At the ML-r2SCAN meta-GGA level, PrGa2Al2 in I4/mmm shows a plasma frequency of 5.46 eV.

According to ML-r2SCAN meta-GGA, Zr$_{2}$RhSi in Pmc2$_{1}$ has a plasma frequency of 2.72 eV.

At the ML-r2SCAN meta-GGA level, Sr$_{2}$VAl$_{6}$ in P-3m1 shows a plasma frequency of 2.60 eV.

According to ML-r2SCAN meta-GGA, CrRhIr6 in P4/mmm has a plasma frequency of 6.97 eV.